ML estimates for possibly hypothetical materials:

ML-DFT-r2SCAN gives a-Ta0.57Nb0.32Al0.08Zn0.03O2.38 (remark: a learned potential made the glass) a static dielectric constant ε0 of 18.5.
ML-r²SCAN+rVV10 predicts that the orthorhombic Nb2C(201)/cubic Pd(100) interface (remark: this method failed a lab check) has an interfacial work of separation of 4.57 J/m^2.